crystal; space group; case; theory; surface energy [J m-2]
CaGe2Sc2O8; Pnma, #62; (010) face; ML-r²SCAN; 1.13
Li3Bi2PuS6 (lithium bismuth plutonium sulfide); Cm, #8; (22-1) face; ML-r²SCAN+rVV10; 0.59
Sn4As2Se; P-3m1, #164; (01-11) face; ML-r²SCAN+rVV10; 0.48
Y16WGa15O48 (yttrium tungsten gallium oxide); P-1, #2; (1-10) face; ML-r²SCAN+U; 1.44
intermetallic WAl2; Cmcm, #63; (010) face; ML-r²SCAN; 1.95
Gd2Rh2Pb; Immm; (101) surface; ML-DFT-LDA; 1.30
intermetallic MnCo5; P4/mmm, #123; (110) face; ML-r²SCAN+rVV10; 2.71
CuTi(AsO4)2; P21/m; (010) surface; ML-r²SCAN; 0.44